Estimates for ideal, clean interfaces

At the ML-r2SCAN+rVV10 level, Sr₂TiO₄(001)/AlGaAs₂(112) [zincblende (110)] shows a work of separation of 0.78 J/m².
At the ML-r2SCAN+rVV10 level, Ca₄Sb₂O(001)/Ba₂ZnAs₂(010) shows a work of separation of 0.9 J/m².
At the ML-r2SCAN+rVV10 level, C2/m NbSb2(20-1) on P213 CoSi(110) shows a work of separation of 1.67 J/m².
At the ML-r2SCAN+rVV10 level, Pt(110)/orthorhombic SrZrO₃(101) (remark: this method failed a lab check: work of separation) shows a work of separation of 2.22 J/m².
According to ML-r2SCAN+rVV10, ZrGe₂(010)/ScNiSb(100) (remark: this method failed a lab check: work of separation) has a work of separation of 2.61 J/m².
According to ML-r2SCAN+rVV10, NbAs(001)/V₆Si₅(010) has a work of separation of 4.53 J/m².
According to ML-r2SCAN+rVV10, R-3m RbSmO2(10-14) on Cc Ga2Se3(010) has a work of separation of 0.8 J/m².
At the ML-r2SCAN+rVV10 level, Ta₂Se(001)/NiSb(10-10) shows a work of separation of 0.42 J/m².
According to ML-r2SCAN+rVV10, P63/mmc MoS2(0001) on C2/m In2Si2O7(110) has a work of separation of 0.37 J/m².
At the ML-r2SCAN+rVV10 level, Pt(111)/HgF₂(100) (remark: this method failed a lab check: work of separation) shows a work of separation of 1.48 J/m².
According to ML-r2SCAN+rVV10, TaIr₃(100)/BeO(10-10) (remark: this method failed a lab check: work of separation) has a work of separation of 1.58 J/m².
At the ML-r2SCAN+rVV10 level, TiAl(101)/LaInO₃(110) (remark: this method failed a lab check: work of separation) shows a work of separation of 2.78 J/m².
At the ML-r2SCAN+rVV10 level, Gd₂BiO₂(101)/Ti(10-11) shows a work of separation of 2.81 J/m².
At the ML-r2SCAN+rVV10 level, Sb(0001)/CaHCl(001) (remark: this method failed a lab check: work of separation) shows a work of separation of 0.23 J/m².
At the ML-r2SCAN+rVV10 level, a K(110)/YF₃(111) stack (remark: this method failed a lab check: a work of adhesion's change between two substrates) shows a work of separation of 0.51 J/m².
According to ML-r2SCAN+rVV10, a K(110)/LiGaO₂(010) stack (remark: this method failed a lab check: a work of adhesion's change between two substrates) has a work of separation of 0.72 J/m².
At the ML-r2SCAN+rVV10 level, Tl(10-10)/NbIr₃(110) shows a work of separation of 2.75 J/m².
At the ML-r2SCAN+rVV10 level, V₃Si(110)/BAs(110) (remark: this method failed a lab check: work of separation) shows a work of separation of 4.25 J/m².
According to ML-r2SCAN+rVV10, Co₂MnSi(111)/Li(110) has a work of separation of 2.53 J/m².
At the ML-r2SCAN+rVV10 level, F-43m CuI(100) on P42/mnm GeO2(100) shows a work of separation of 0.37 J/m².
According to ML-r2SCAN+rVV10, hexagonal CdS(10-10)/SrZn₂P₂(0001) has a work of separation of 0.95 J/m².
At the ML-r2SCAN+rVV10 level, RbAu(110)/CuGaSe₂(101) shows a work of separation of 0.58 J/m².
At the ML-r2SCAN+rVV10 level, ZrN(100)/YB₆(110) shows a work of separation of 2.32 J/m².
At the ML-r2SCAN+rVV10 level, a Tl(0001)/TiAl-ended Ti₃AlC(001) stack (remark: this method has passed no lab check, and failed one on pairs that react) shows a work of separation of 1.62 J/m².
At the ML-r2SCAN+rVV10 level, hexagonal NbN(10-10)/MgSb₂O₆(001) (remark: this method failed a lab check: work of separation) shows a work of separation of 1.98 J/m².
According to ML-r2SCAN+rVV10, Sn(101)/SrTl(110) has a work of separation of 1.31 J/m².
According to ML-r2SCAN+rVV10, AgAlTe₂(110)/cubic C(111) has a work of separation of 2.08 J/m².
At the ML-r2SCAN+rVV10 level, YTaO₄(001)/SrMnO₃(100) shows a work of separation of 2.26 J/m².
According to ML-r2SCAN+rVV10, MgBr₂(0001)/LaNbO₄(22-1) has a work of separation of 0.5 J/m².
At the ML-r2SCAN+rVV10 level, Pd₄S(100)/TcP₃(100) (remark: this method failed a lab check: work of separation) shows a work of separation of 3.19 J/m².
At the ML-r2SCAN+rVV10 level, HoTl(111)/ZnSiO₃(100) (remark: this method failed a lab check: work of separation) shows a work of separation of 2.9 J/m².
According to ML-r2SCAN+rVV10, MgAu(100)/PtAl(100) has a work of separation of 2.4 J/m².